Properties predicted by machine learning for materials that may not exist.

| Formula | Space group | System | Functional | Remark | (+1/0) defect level above the top of the valence band [eV] |
|---|---|---|---|---|---|
| CaMgP2O7 | #2 | Cl_O | ML-r²SCAN with HSE06 band edges | further charges may be stable | 4.8 |
| MgAs2 | I4122 | Cu on As's site | ML-r²SCAN with HSE06 band edges | further charges may be stable | 0.4 |
| BeZnSi2P4 | #82 | Te_Zn | ML-HSE06 hybrid DFT | further charges may be stable | 1.4 |
| PoSnO4 | #65 | Ta_Po | ML-r²SCAN with HSE06 band edges | further charges may be stable | 2.2 |